Estimated by a model fitted to DFT

crystal	symmetry	system	functional	migration barrier [eV]
wurtzite BeO	P6$_3$mc	interstitial C diffusion, charge state +4	surrogate r2SCAN meta-GGA	2.5
zircon-type HfSiO$_4$	I4$_1$/amd	interstitial Mo diffusion, charge state +4	ML-r2SCAN meta-GGA	1.12
zinc-blende AlAs	F$\bar{4}$3m	interstitial He diffusion, charge state 0	ML-estimated HSE06 hybrid DFT	0.92
rock-salt ZrN	Fm$\bar{3}$m	diffusion of Zr-site vanadium via Zr vacancies	estimated r2SCAN meta-GGA	3.89
wurtzite ZnO	P6$_3$mc	diffusion of Zn-site Ti via Zn vacancies, charge state -2	ML-predicted r2SCAN meta-GGA	1.38
3C-SiC	F$\bar{4}$3m	diffusion of C-site Zn via C vacancies, charge state -2	ML-r2SCAN meta-GGA	4.76
GeO2	P42/mnm	N migration by the interstitial mechanism, rutile, charge +3	surrogate HSE06 hybrid DFT	1.61
ordered zinc-blende GaInAs$_2$	P$\bar{4}$m2	interstitial W diffusion, charge state +3	estimated r2SCAN meta-GGA	1.2
anatase TiO$_2$	I4$_1$/amd	interstitial Fe diffusion, charge state +2	ML-predicted r2SCAN meta-GGA	0.79
bixbyite Sc$_2$O$_3$	Ia$\bar{3}$	interstitial Br diffusion, charge state -1	surrogate HSE06 hybrid DFT	1.64
wurtzite GaN	P6$_3$mc	interstitial Ti diffusion, charge state +1	ML-predicted r2SCAN meta-GGA	1.85
bixbyite In$_2$O$_3$	Ia$\bar{3}$	interstitial Pd diffusion, charge state +4	ML-estimated r2SCAN meta-GGA	1.87
cuprite Cu$_2$O	Pn$\bar{3}$m	interstitial N diffusion, charge state +1	ML-estimated r2SCAN meta-GGA	1.13
tetragonal ZrO$_2$	P4$_2$/nmc	diffusion of O-site Se via O vacancies, charge state +2	estimated HSE06 hybrid DFT	2
zinc-blende ZnS	F$\bar{4}$3m	interstitial Ru diffusion, charge state 0	ML-r2SCAN meta-GGA	0.97
Al2O3	R-3c	Ge migration by the interstitial mechanism, corundum, charge -2	ML-HSE06 hybrid DFT	1.69
hexagonal BN	P6$_3$/mmc	interstitial Cr diffusion, charge state 0	estimated r2SCAN meta-GGA	0.25
bcc Nb	Im$\bar{3}$m	diffusion of Nb-site Al via Nb vacancies	ML-estimated r2SCAN meta-GGA	1
CaF2	Fm-3m	Te migration by the interstitial mechanism, fluorite-type, charge -2	ML-r2SCAN meta-GGA	1.36
garnet Al$_5$Y$_3$O$_{12}$	Ia$\bar{3}$d	interstitial Ta diffusion, charge state +5	estimated r2SCAN meta-GGA	1.82
bulk 2H-MoS$_2$	P6$_3$/mmc	interstitial Y diffusion, charge state +3	ML-predicted r2SCAN meta-GGA	1.5
bulk 2H-WS$_2$	P6$_3$/mmc	interstitial Sb diffusion, charge state +3	ML-estimated HSE06 hybrid DFT	1.49
Si2N2O	Cmc21	Te migration by the vacancy mechanism, orthorhombic, on N's site, paired with a vacancy of N, charge -2	ML-HSE06 hybrid DFT	4.91
ZrSiO4	I41/amd	Sn migration by the interstitial mechanism, zircon-type, charge 0	ML-predicted r2SCAN meta-GGA	0.4